# Predictions of a model fitted to DFT for real and hypothetical materials (not simulated directly)

Ba3AlSe4Cl (I4/mcm) was studied in ML-r²SCAN+rVV10, where its formation energy equals -2.2 eV per atom.